Surrogate-model predictions for real and hypothetical materials:

ML-r²SCAN+rVV10 with HSE06 band edges predicts that ML Bi2Te3 supported on Ni(100) (remark: this method failed a lab check) has a Φ_Bn of -0.61 eV.

ML-r²SCAN+rVV10 with HSE06 band edges predicts that ML PtTe2 supported on Mo(111) (remark: this method failed a lab check) has a Φ_Bn of 1.14 eV.

ML-r²SCAN+rVV10 with HSE06 band edges gives ML PtSe2 supported on PtTe (remark: this method failed a lab check) a Φ_Bn of 0.84 eV.

ML-r²SCAN+rVV10 with HSE06 band edges predicts that ML MoS2 supported on Mo(110) (remark: this method failed a lab check) has a Φ_Bn of 0.75 eV.

ML-r²SCAN+rVV10 with HSE06 band edges predicts that monolayer HfSe2 on AuIn2(111) (remark: this method failed a lab check) has a Φ_Bn of 0.21 eV.

ML-r²SCAN+rVV10 with HSE06 band edges gives monolayer GaTe on Mg(0001) (remark: this method failed a lab check) a Φ_Bn of 0.44 eV.

ML-r²SCAN+rVV10 with HSE06 band edges predicts that ML MoSe2 supported on AuIn2(111) (remark: this method failed a lab check) has a Φ_Bn of 0.61 eV.

ML-r²SCAN+rVV10 with HSE06 band edges gives ML WSe2 supported on Ru(10-10) (remark: this method failed a lab check) a Φ_Bn of 0.85 eV.

ML-r²SCAN+rVV10 with HSE06 band edges predicts that ML MoS2 supported on Zr(0001) (remark: this method failed a lab check) has a Φ_Bn of 0.80 eV.

ML-r²SCAN+rVV10 with HSE06 band edges gives ML GaS supported on MoSi2(110) (remark: this method failed a lab check) a Φ_Bn of 0.54 eV.

ML-r²SCAN+rVV10 with HSE06 band edges gives monolayer BiOI on Ni(100) (remark: this method failed a lab check) a Φ_Bn of -0.52 eV.

ML-r²SCAN+rVV10 with HSE06 band edges gives ML ZrSe2 supported on Sb(01-12) (remark: this method failed a lab check) a Φ_Bn of 0.23 eV.

ML-r²SCAN+rVV10 with HSE06 band edges predicts that ML GeSe supported on Ru(0001) (remark: this method failed a lab check) has a Φ_Bn of 0.81 eV.

ML-r²SCAN+rVV10 with HSE06 band edges predicts that ML SnO supported on Fe(110) (remark: this method failed a lab check) has a Φ_Bn of 1.66 eV.

ML-r²SCAN+rVV10 with HSE06 band edges gives monolayer ZrSe2 on As(0001) (remark: this method failed a lab check) a Φ_Bn of 0.23 eV.

ML-r²SCAN+rVV10 with HSE06 band edges gives ML arsenene supported on NiSi2(111) (remark: this method failed a lab check) a Φ_Bn of 0.75 eV.

ML-r²SCAN+rVV10 with HSE06 band edges predicts that ML ZrSe2 supported on Ni(111) (remark: this method failed a lab check) has a Φ_Bn of 0.30 eV.

ML-r²SCAN+rVV10 with HSE06 band edges gives ML MoSe2 supported on Zr(10-10) (remark: this method failed a lab check) a Φ_Bn of 0.84 eV.

ML-r²SCAN+rVV10 with HSE06 band edges predicts that ML MoSSe (S side down) supported on Cd(10-10) (remark: this method failed a lab check) has a Φ_Bn of 0.27 eV.

ML-r²SCAN+rVV10 with HSE06 band edges gives monolayer WSSe (Se side down) on CoSi2(111) (remark: this method failed a lab check) a Φ_Bn of 1.68 eV.

ML-r²SCAN+rVV10 with HSE06 band edges gives ML ZrNCl supported on Sn(101) (remark: this method failed a lab check) a Φ_Bn of 0.18 eV.

ML-r²SCAN+rVV10 with HSE06 band edges gives ML antimonene supported on Pd(110) (remark: this method failed a lab check) a Φ_Bn of 1.03 eV.

ML-r²SCAN+rVV10 with HSE06 band edges predicts that ML WSi2N4 supported on ZrSiTe (remark: this method failed a lab check) has a Φ_Bn of 1.90 eV.

ML-r²SCAN+rVV10 with HSE06 band edges predicts that ML PtTe2 supported on Au(100) (remark: this method failed a lab check) has a Φ_Bn of 0.79 eV.

ML-r²SCAN+rVV10 with HSE06 band edges predicts that monolayer MoS2 on HfN(100) (remark: this method failed a lab check) has a Φ_Bn of 0.32 eV.

ML-r²SCAN+rVV10 with HSE06 band edges predicts that ML SnS2 supported on TiN(100) (remark: this method failed a lab check) has a Φ_Bn of 0.13 eV.

ML-r²SCAN+rVV10 with HSE06 band edges predicts that ML ZrNCl supported on ZrSiS (remark: this method failed a lab check) has a Φ_Bn of 0.34 eV.

ML-r²SCAN+rVV10 with HSE06 band edges predicts that ML PtSe2 supported on Au(100) (remark: this method failed a lab check) has a Φ_Bn of 0.86 eV.

ML-r²SCAN+rVV10 with HSE06 band edges gives ML PbI2 supported on NiSi2(110) (remark: this method failed a lab check) a Φ_Bn of 0.31 eV.

ML-r²SCAN+rVV10 with HSE06 band edges gives ML MoSe2 supported on NiSi2(111) (remark: this method failed a lab check) a Φ_Bn of 0.70 eV.

ML-r²SCAN+rVV10 with HSE06 band edges gives ML Sb2Te3 supported on Mg(0001) (remark: this method failed a lab check) a Φ_Bn of -0.42 eV.

ML-r²SCAN+rVV10 with HSE06 band edges predicts that ML BiOI supported on AuAl2(111) (remark: this method failed a lab check) has a Φ_Bn of -0.55 eV.